Formula; Space group; Case; Functional; Result
Sr6Y7Co2Si13; Amm2; (011) surface; an ML model of the study of adsorption in HSE06+D4 (starting from r²SCAN's structures); E_ads of H2O (HSE06+D4) -1.0 eV
Ti9O2Li4; P-3c1; (11-23) surface; an ML model of the study of adsorption in HSE06+D4 (starting from r²SCAN's structures); H* adsorption energy ΔE_ads (hybrid DFT, HSE06+D4) -1.4 eV
Ti2VGeN; P4_1; (100) surface; an ML model of the study of adsorption in HSE06 (starting from r²SCAN's structures); E_ads(H) from HSE06 -1.1 eV
WPt9Ga2; P4/mmm; (111) surface; ML-RPBE; E_ads(N) from RPBE -0.3 eV
NiCoSi2; P21; (100) surface; ML-r²SCAN; S adsorption energy (r2SCAN) -1.1 eV
ThMg16Ni8B4; Fd-3m; (111) surface; an ML model of the study of adsorption in HSE06+D4 (starting from r²SCAN's structures); H* adsorption energy ΔE_ads (hybrid DFT, HSE06+D4) -0.9 eV
InB; R-3m; (0001) surface; ML-RPBE; RPBE-calculated adsorption energy E_ads for OH 0.2 eV
Sc4CoAg3; P4/mmm; (110) surface; ML-RPBE; RPBE-calculated adsorption energy E_ads for CO -1.8 eV
HgCdSn2P4; I-4; (100) surface; an ML model of the study of adsorption in HSE06 (starting from r²SCAN's structures); HSE06 adsorption energy of OH -0.3 eV
Hf9Ta2VCu6Pd3; P4/nmm; (103) surface; ML-RPBE; E_ads(N) from RPBE -2.7 eV
Ca3CuAl4; Pmmn; (111) surface; ML-r²SCAN; ΔE_ads(NH3) at the r²SCAN level -0.9 eV
Ni13Cu3; Amm2; (100) surface; ML-RPBE; E_ads(H) from RPBE -0.5 eV
Y4Sc7Al10; P-3; (0001) surface; an ML model of the study of adsorption in HSE06 (starting from r²SCAN's structures); HSE06 adsorption energy of OH -2.3 eV
CaMn4Ni15; P4/mmm; (211) surface; ML-r²SCAN; F adsorption energy (r2SCAN) -1.6 eV
Rb3HfMgPd6; Cmcm; (041) surface; ML-RPBE; E_ads(N) from RPBE 0.5 eV
ScSn4; I4/mmm; (001) surface; ML-RPBE; RPBE-calculated adsorption energy E_ads for CO -0.2 eV
strontium titanium oxide; R3m; (01-18) surface; ML-r²SCAN; H adsorption energy (r2SCAN) 0.1 eV
Co3Si5Sb; P-3m1; (0001) surface; ML-r²SCAN; O adsorption energy (r2SCAN) 1.2 eV
Ni2HfSb; P6_3/mmc; (10-12) surface; ML-BEEF-vdW, on RPBE's structures; E_ads of CH3 (BEEF-vdW) 0.3 eV
Ni5Tl3; P4/mmm; (104) surface; an ML model of the study of adsorption in HSE06+D4 (starting from r²SCAN's structures); E_ads of COOH (HSE06+D4) -1.5 eV
Sr2Ag17; P4/n; (100) surface; an ML model of the study of adsorption in HSE06+D4 (starting from r²SCAN's structures); H* adsorption energy ΔE_ads (hybrid DFT, HSE06+D4) -0.2 eV
silver selenate; I-42m; (211) surface; an ML model of the study of adsorption in HSE06 (starting from r²SCAN's structures); E_ads(H) from HSE06 -0.3 eV
ScFeGaO4; Imma; (031) surface; ML-RPBE; RPBE-calculated adsorption energy E_ads for OH -0.9 eV
TiTa2Au; P4mm; (100) surface; an ML model of the study of adsorption in HSE06+D4 (starting from r²SCAN+rVV10's structures); H* adsorption energy ΔE_ads (hybrid DFT, HSE06+D4) -1.1 eV